Learned estimates of DFT results for materials that may not exist.

compound  symmetry  functional  spectral width of the indefinite-permittivity range [eV]
tetragonal RuCo4La5  #123  ML-r²SCAN  0.000